formula, space group, system, functional, remark, result
TiSbO2, C2221, -, ML-r²SCAN+U+rVV10, -, predicted bandgap energy 0.00 eV
amorphous K47Si47Na6 oxide, -, -, ML-r²SCAN+rVV10, a learned potential made the glass, mass density (ρ) 2.41 g/cm3
stannite-type Cu2CdSnTe4, -, "Li substitutional on Cd (LiCd), growth conditions most conducive to defect formation", ML-r²SCAN+rVV10 with HSE06 band edges, further charges may be stable, formation energy for EF in the middle of the band gap 0.12 eV
monoclinic Yb2Cd(BO3)2, C2/m, -, ML-PBEsol+U, without LO-TO splitting, maximum zone-center phonon frequency (no LO-TO splitting) 1301 cm-1
tetragonal ordered GaSb0.25P0.75(102) surface, I-42m, from the bulk band edges, ML-hybrid DFT (HSE06), -, E_vac − E_VBM 5.36 eV
glassy aluminum titanium hafnium strontium oxide (Al0.35Ti0.31Hf0.26Sr0.08O1.745), -, -, ML-r²SCAN+rVV10, a learned potential made the glass, E_form -3.42 eV per atom
tetragonal ordered Mg0.2Cd0.8Te, I-4, -, ML-r²SCAN+rVV10, -, G 13.4 GPa
Bi(0001) on top of TaN-ended ε-Fe2N-structured Ta2N(−12−11), -, -, ML-r²SCAN+rVV10, this method failed a lab check, work of separation (WoS) 1.52 J/m²
BaZn2Sn2O7, R-3m, -, ML-DFT (r2SCAN), -, predicted bandgap energy 1.88 eV
orthorhombic Be2NiO4(110) surface, Imma, -, ML-DFT (r2SCAN), -, specific surface energy 1.37 J/m²
Ca2Th2Ge3, I213, (100) surface, ML-DFT (r2SCAN), -, electron work function 3.07 eV
tetragonal TlTaO3, P41212, Th substitutional on Ta (ThTa), "an ML model of the study of a defect (r²SCAN, against HSE06's band edges, with one trapped carrier's self-interaction removed)", further charges may be stable, defect formation enthalpy at mid-gap EF under the growth conditions most favourable to the defect 0.80 eV